| formula | space group | system | theory | remark | result |
|---|---|---|---|---|---|
| Ba2CeIr18(113) | #123 | - | ML-DFT-r2SCAN | - | adsorption energy E_ads of H at the r2SCAN level -0.81 eV |
| Ba2Mg3IrGe4 | #115 | - | ML-DFT-r2SCAN | - | free-carrier plasma frequency 4.09 eV |
| KSi8As3 | #11 | temperature: 300 | ML-DFT-r2SCAN | - | κL (avg., isotopically pure, 300 K, r2SCAN-BTE) 4.6 W/mK |
| Zr2V2Cr3Fe | #164 | - | ML-r2SCAN, from the Fermi surface | - | direction-averaged plasma frequency 2.70 eV |
| Ca2NdO2(AsO4) | #36 | La(Ca) defect, in the growth that favours it most | ML-r2SCAN with HSE06 band edges | further charges may be stable | defect formation energy E^f for a mid-gap Fermi level -0.11 eV |
| interface of Hg0.375Cd0.625S0.3125Te0.6875 with Hg0.3125Mg0.6875Se0.3125Te0.6875, coherently strained to (001)-oriented Zn0.1875Cd0.8125Te | - | - | ML-HSE06 + SOC | this method failed a lab check | ΔEc (Hg0.3125Mg0.6875Se0.3125Te0.6875 relative to Hg0.375Cd0.625S0.3125Te0.6875) 0.64 eV |
| AgBa2AlS4(001) | #121 | from the bulk band edges | ML-DFT-r2SCAN | - | ionisation energy 5.14 eV |
| Pd3Pt4Cu | #12 | - | ML-DFT-r2SCAN | - | shear modulus 64 GPa |